compound; theory; electron barrier [eV]
film of AgMg(110) on rutile-type TiO₂(110); ML-r²SCAN+rVV10 with HSE06 band edges; 0.40